| compound | symmetry | case | functional | remark | result |
|---|---|---|---|---|---|
| Sc2Ag4In | R-3m, no. 166 | - | ML-r2SCAN meta-GGA | - | formation energy -0.22 eV atom⁻¹ |
| PbSe | Cmcm | neutral Pb vacancy, Pb-rich | ML-r2SCAN+rVV10 | - | E_form 2.48 eV |
| La6Hf2Zr4O21 | P1 | (101) surface, from the bulk band edges | ML-HSE06 hybrid DFT | - | ionization potential 6.66 eV |
| amorphous TaO1.73N0.52 | - | - | ML-r2SCAN meta-GGA | a learned potential made the glass | εs 22.8 |
| Cs2HfO3 | Cmc21 | interstitial O | ML-HSE06 hybrid DFT | further charges may be stable | (+/0) level relative to the valence band maximum 0.54 eV |
| Cs3RbHf2Te2O12 | C2/c | - | ML-HSE06 hybrid DFT | - | estimated band gap 3.90 eV |
| Fe2NiCu9 | P-3c1, no. 165 | - | ML-r2SCAN meta-GGA | - | formation energy 0.08 eV atom⁻¹ |
| Tb6ThSe8 | Cmmm, no. 65 | (010)-oriented surface | ML-r2SCAN meta-GGA | - | surface energy 0.53 J/m^2 |
| tetragonal Zr3Te(101)/tetragonal Bi2O2Se(112) interface | - | - | ML-r2SCAN+rVV10 with HSE06 band edges | this method failed a lab check | electron barrier height -0.55 eV |
| SrMgPd2Ga2 | P-3m1, no. 164 | - | ML-r2SCAN meta-GGA | - | modulus of elasticity in shear 30.8 GPa |
| CaIn2Te2Se2 | Cccm, no. 66 | - | ML-r2SCAN+rVV10 | - | effective mass of a hole (m*h) 0.59 mₑ |
| FrCeAgS3 | Cmcm, no. 63 | silver-on-sulfur antisite | ML-HSE06 hybrid DFT | further charges may be stable | (+/0) level relative to the valence band maximum 1.30 eV |
| Pr3NbO4Br6 | P6_3/m, no. 176 | - | ML-r2SCAN meta-GGA | - | me* 3.9 mₑ |
| Ag2P3 | C2/m, no. 12 | germanium replacing phosphorus | ML-r2SCAN with HSE06 band edges | further charges may be stable | acceptor ionization energy (0/-) 0.03 eV |
| LaPS | Pnma, no. 62 | (011)-oriented surface | ML-r2SCAN+rVV10 | - | ionization potential 4.15 eV |
| PrCo4P12 | Im-3, no. 204 | - | ML-r2SCAN meta-GGA | - | formation energy -0.58 eV atom⁻¹ |
| CsScO2 | P6_3/mmc, no. 194 | - | ML-r2SCAN meta-GGA | - | electronic contribution to the dielectric constant 4.22 |
| amorphous SiO2-GeO2-ZrO2 (molar ratio 72:18:10) | - | - | ML-r2SCAN+rVV10 | a learned potential made the glass | Young's modulus of elasticity 62 GPa |
| ordered BeSn0.5Si0.5As2 | I-4, no. 82 | silicon-on-beryllium antisite | ML-r2SCAN with HSE06 band edges | further charges may be stable | (+/0) level relative to the valence band maximum 1.27 eV |
| amorphous S40As25Te22Se13 | - | - | ML-r2SCAN+D3 | a learned potential made the glass | per-atom formation energy 0.01 eV atom⁻¹ |
| crystalline Ta3Hf on a-ZrO2 | - | - | ML-r2SCAN meta-GGA | a learned potential made the glass; this method failed a lab check | Φm,eff 3.65 eV |
| InGa3N4 | P-43m | - | ML-r2SCAN meta-GGA | - | me* 0.136 mₑ |
| Co-doped Mo at 550 K | - | - | ML-r2SCAN meta-GGA | - | grain-boundary segregation free energy ΔG_seg -1.06 eV |
| LiMgZnBiS4 | Pc | (010) surface | ML-r2SCAN meta-GGA | - | surface energy 0.38 J/m^2 |